Ag5La3 (space group P1) / ML-r2SCAN meta-GGA / unscreened plasma frequency: 2.3 eV